Approximate values: calculated results with some random noise added.

For GaS(0001) [P63/mmc] on top of SrTa4O11(11-20) [P6322], the valence band step from SrTa4O11 to GaS at the approximate r²SCAN+rVV10 with HSE06 band edges level of theory is about 0.89 eV.
If approximate r²SCAN+rVV10 with HSE06 band edges is used for the PtTeS/CdPSe3 vdW heterojunction, the resulting conduction band step from CdPSe3 to PtTeS is about -1.26 eV.
For a-Ti0.33Si0.67/Si interface model 3 with In_Si in plane 2 (site 4, 4 Si in the first shell), approximate HSE06 + SOC gives the ΔE_seg (bulk reference) as about -1.21 eV.
Method: approximate HSE06; property: migration barrier along [0 0 1]; structure: diffusion of hafnium-site niobium via hafnium vacancies in monoclinic HfO2 (P21/c, -3 charge state); value: 3.32 eV.
For reference, the approximate r²SCAN+rVV10 with HSE06 band edges valence band step from HfSe3 to PtTe2 for the HfSe3/PtTe2 vdW heterojunction (remark: unreliable, as it has next to no gap; this method failed a lab check: barrier for holes) is 0.92 eV.
As for the Sc_Si–F_i center in 4H-SiC, the metastable (0/−) charge transition level below the CBM with approximate HSE06 comes out at about 1.2 eV.
The approximate HSE06 binding energy for S_O⁰ + Ta_Hf⁰ → (S_O–Ta_Hf)⁰ (energy released on pairing) for the S_O–Ta_Hf center in baddeleyite-type HfO2 (remark: a level of S_O–Ta_Hf may be missing) is 0.80 eV.
This section concerns the F_O–Vac_Sr center in antiferrodistortive SrTiO3 (remark: sensitive to the host's soft mode; the perfect host can distort, which the reference lacks; the host may rearrange around F_O–v_Sr(+2); a lower state of F_O–v_Sr(+2) may be missing), whose (2+/−) charge transition level below the CBM in approximate HSE06 is 2.84 eV.
Checked the approximate r2SCAN unrelaxed Wad for the Cd/a-ZrO2 interface (remark: a learned potential made the glass) and got about 0.36 J/m².
At the approximate r2SCAN level, the unrelaxed Wad for the crystalline Ta3Nb/a-Al2O3 interface, interfacial oxygen 2 nm⁻² (remark: a learned potential made the glass) is about 2.5 J/m².
If approximate r2SCAN is used for interstitial vanadium diffusion in zincblende CdTe (F-43m, +2 charge state, unpaired electrons: 3) (remark: The search reached its limit of time before it had tried every likely hop, so a lower path is likelier than usual; By the program's test, r2SCAN's top is a crossing of two electronic states, and not a smooth saddle), the resulting 3D migration energy barrier Em is about 0.79 eV.
For reference, the approximate r2SCAN activation energy of the diffusion coefficient for diffusion of niobium-site rhenium via niobium vacancies in bcc Nb (Im-3m) is about 4.54 eV.
The approximate HSE06 data give the binding energy for neutral pair from neutral constituents (energy released on pairing) for Al on B's site next to Be on B's site in h-BN (P63/mmc) as 1.18 eV.
The value we adopt for the approximate HSE06 metastable (+/0) charge transition level below the CBM of the La_Hf–N_O center in ordered Hf0.5Zr0.5O2 (Pc, ordered alloy phase) is 4.14 eV.
